Q: What does ML-HSE06+SOC give for the ZnSe/AlxGa1−xAs (x = 0.6875) heterojunction (substrate: GaAs0.6P0.4(001))?
A: The predicted band gap of ZnSe is 2.30 eV.

Task: estimate the ML-HSE06+SOC result for the In0.375Ga0.625As0.75P0.25/Al0.875Ga0.125As0.9375Sb0.0625 heterojunction (substrate: GaAs0.3125Sb0.6875(001)).
Answer: predicted band gap of In0.375Ga0.625As0.75P0.25 0.58 eV

Q: What does ML-HSE06+SOC give for the InxGa1−xN (x = 0.0625)/InxAl1−xN (x = 0.125) heterojunction (substrate: AlN(0001))?
A: The predicted band gap of In0.0625Ga0.9375N is 2.93 eV.

Q: What does ML-HSE06+SOC give for the GaAs1−xPx (x = 0.1875)/AlAs1−xSbx (x = 0.75) heterojunction (substrate: InAs0.3125P0.6875(110))?
A: The predicted band gap of GaAs0.8125P0.1875 is 0.432 eV.

Task: estimate the ML-HSE06+SOC result for Zn0.875Mg0.125S/Si0.25Ge0.75 on Si0.90625Sn0.09375(001).
Answer: predicted band gap of Zn0.875Mg0.125S 3.02 eV

Task: estimate the ML-HSE06+SOC result for the GaAs1−xSbx (x = 0.8125)/Hg0.125Zn0.125Cd0.3125Mg0.4375Se heterojunction (substrate: InP(110)).
Answer: predicted band gap of GaAs0.1875Sb0.8125 0.62 eV

Q: What does ML-HSE06+SOC give for the Al0.8125Ga0.1875As0.5Sb0.5/GaAs1−xSbx (x = 0.875) heterojunction (substrate: InAs(001))?
A: The predicted band gap of Al0.8125Ga0.1875As0.5Sb0.5 is 1.30 eV.

Q: What does ML-HSE06+SOC give for the Ge1−xSnx (x = 0.125)/Si0.1875Ge0.71875Sn0.09375 heterojunction (substrate: Si(110))?
A: The predicted band gap of Ge0.875Sn0.125 is 0.122 eV.

Q: What does ML-HSE06+SOC give for the AlxGa1−xAs (x = 0.4375)/InxGa1−xAs (x = 0.375) heterojunction (substrate: GaP(001))?
A: The predicted band gap of Al0.4375Ga0.5625As is 1.60 eV.

Task: estimate the ML-HSE06+SOC result for the InxGa1−xP (x = 0.1875)/Zn0.375Cd0.25Mg0.375S heterojunction (substrate: GaAs(001)).
Answer: predicted band gap of In0.1875Ga0.8125P 1.90 eV

Q: What does ML-HSE06+SOC give for the InxGa1−xAs (x = 0.1875)/Si1−xGex (x = 0.875) heterojunction (substrate: GaSb(001))?
A: The predicted band gap of In0.1875Ga0.8125As is 0.256 eV.

Task: estimate the ML-HSE06+SOC result for the In0.25Al0.125Ga0.625N/ZnO heterojunction (substrate: ZnO(10−10)).
Answer: predicted band gap of In0.25Al0.125Ga0.625N 2.52 eV

Q: What does ML-HSE06+SOC give for the In0.0625Al0.5Ga0.4375N/AlN heterojunction (substrate: GaN(0001))?
A: The predicted band gap of In0.0625Al0.5Ga0.4375N is 3.90 eV.

Q: What does ML-HSE06+SOC give for the AlxGa1−xAs (x = 0.5625)/InxGa1−xAs (x = 0.3125) heterojunction (substrate: In0.875Al0.125P(001))?
A: The predicted band gap of Al0.5625Ga0.4375As is 1.62 eV.

Task: estimate the ML-HSE06+SOC result for the InxGa1−xAs (x = 0.6875)/Cd0.9375Mg0.0625S0.875Te0.125 heterojunction (substrate: Ge(110)).
Answer: predicted band gap of In0.6875Ga0.3125As 0.533 eV

Q: What does ML-HSE06+SOC give for the Si1−xGex (x = 0.375)/Si0.46875Ge0.4375Sn0.09375 heterojunction (substrate: Si(001))?
A: The predicted band gap of Si0.625Ge0.375 is 0.85 eV.

Task: estimate the ML-HSE06+SOC result for the AlAs1−xSbx (x = 0.125)/GaAs1−xSbx (x = 0.4375) heterojunction (substrate: InP(110)).
Answer: predicted band gap of AlAs0.875Sb0.125 1.63 eV

Q: What does ML-HSE06+SOC give for the InxAl1−xAs (x = 0.1875)/GaAs1−xSbx (x = 0.3125) heterojunction (substrate: Ge(110))?
A: The predicted band gap of In0.1875Al0.8125As is 1.71 eV.

Task: estimate the ML-HSE06+SOC result for the Si1−xGex (x = 0.375)/Si1−xGex (x = 0.65625) heterojunction (substrate: Si0.25Ge0.75(001)).
Answer: predicted band gap of Si0.625Ge0.375 0.76 eV

Q: What does ML-HSE06+SOC give for the ZnxCd1−xSe (x = 0.5625)/InAs0.625P0.1875Sb0.1875 heterojunction (substrate: InP(001))?
A: The predicted band gap of Zn0.5625Cd0.4375Se is 1.77 eV.

Task: estimate the ML-HSE06+SOC result for Al0.3125Ga0.6875P0.8125Sb0.1875/Al0.9375Ga0.0625As0.625P0.375 on GaAs(001).
Answer: predicted band gap of Al0.3125Ga0.6875P0.8125Sb0.1875 1.58 eV

Q: What does ML-HSE06+SOC give for Si0.78125Ge0.21875/Si0.875Ge0.125 on Si0.75Ge0.25(110)?
A: The predicted band gap of Si0.78125Ge0.21875 is 1.04 eV.

Q: What does ML-HSE06+SOC give for the GaAs1−xSbx (x = 0.9375)/InAs1−xPx (x = 0.75) heterojunction (substrate: In0.625Al0.375As(001))?
A: The predicted band gap of GaAs0.0625Sb0.9375 is 0.65 eV.

Task: estimate the ML-HSE06+SOC result for the AlSb/In0.125Al0.6875Ga0.1875P heterojunction (substrate: InAs(001)).
Answer: predicted band gap of AlSb 1.44 eV